{"compound": "CuAu6Sn", "space_group": "No. 12", "method": "ML-r²SCAN", "estimated energy gap [eV]": 0.0}
{"compound": "amorphous Ge22Se63Te15", "method": "ML-r2SCAN+rVV10", "remark": "a learned potential made the glass", "ρ [g/cc]": 4.4}